Rough figures, taken from calculations and perturbed at random

formula & symmetry & system & functional & remark & result \\
\hline
zinc-blende CdTe & F-43m & Na on Cd's site next to P on Te's site & approximate HSE06 & the host may rearrange around Na_Cd–P_Te(0); a lower state of Na_Cd–P_Te(0) may be missing; the host may rearrange around P_Te(+1) & complex binding energy for Na_Cd[-] + P_Te[+] ⇌ (Na_Cd–P_Te)[0] (positive means attraction) 0.93 eV \\
hexagonal germanium(IV) oxide & - & germanium–oxygen divacancy (VGe–VO) & approximate HSE06 & the host may rearrange around v_Ge–v_O(0); v_Ge–v_O(0) may not be converged; v_Ge–v_O can rearrange into a lower defect & (0/2-) charge transition level above the VBM 4.37 eV \\
o-hafnium(IV) oxide & Pca21 & defect pair of La substituting for Hf and Ta substituting for Hf (LaHf–TaHf) & approximate HSE06 & some electrons of La_Hf–Ta_Hf(-6) may be the host's own; La_Hf–Ta_Hf(-6) may not be converged; some electrons of Ta_Hf(-5) may be the host's own; Ta_Hf(-5) may not be converged & complex binding energy for E_F at the CBM (positive means attraction) -0.35 eV \\
carbon (C) & Fd-3m & defect pair of substitutional Al and substitutional As (AlC–AsC) & approximate HSE06 & - & (2+/+) charge transition level above the VBM 0.27 eV \\
β-trisilicon tetranitride & - & defect pair of Al substituting for Si and Hf substituting for Si (AlSi–HfSi) & approximate HSE06 & some electrons of Al_Si–Hf_Si(-2) may be the host's own; some electrons of Al_Si–Hf_Si(-3) may be the host's own & (2-/3-) charge transition level above the VBM 5.3 eV \\
ZrSiO4 & I41/amd & La on Zr's site next to Y on Zr's site & approximate HSE06 & - & (-/2-) charge transition level above the VBM 0.96 eV \\
rutile titanium(IV) oxide & P42/mnm & H interstitial migration, charge state +1 & approximate r2SCAN & The test that the top is a first-order saddle didn't settle & migration barrier E_m in the [0 0 1] direction 0.78 eV \\
monoclinic ZrO2 & P21/c & Hf on Zr's site next to a vacancy of Zr & approximate HSE06 & the host may rearrange around Hf_Zr–v_Zr(-1); Hf_Zr–v_Zr can rearrange into a lower defect; the host may rearrange around v_Zr(-1); v_Zr can rearrange into a lower defect & complex binding energy for Hf_Zr[0] + V_Zr[-] ⇌ (Hf_Zr–V_Zr)[-] (positive means attraction) 0.18 eV \\
4H-carborundum & P63mc & defect pair of As substituting for Si and vanadium substituting for Si & approximate HSE06 & - & complex binding energy for As_Si[+] + vanadium_Si[-] ⇌ (As_Si–vanadium_Si)[0] (positive means attraction) 0.09 eV \\
ordered Hf0.5Zr0.5O2 & Pc & defect pair of Sr substituting for Hf and Sr substituting for Hf (SrHf–SrHf), compositionally ordered alloy & approximate HSE06 & the host may rearrange around Sr_Hf–Sr_Hf(+1); a lower state of Sr_Hf–Sr_Hf(+1) may be missing; the host may rearrange around Sr_Hf–Sr_Hf(0) & (+/0) charge transition level above the VBM 0.48 eV \\
diamond cubic elemental silicon & - & defect pair of substitutional Pd and H at an interstitial site (Pd_Si–H_i) & approximate HSE06 & - & (+/0) charge transition level above the VBM 0.34 eV \\
rhombohedral perovskite lanthanum aluminium oxide & - & defect pair of N substituting for O and N substituting for O (NO–NO) & approximate HSE06 & - & (3+/2+) charge transition level above the VBM 1.62 eV \\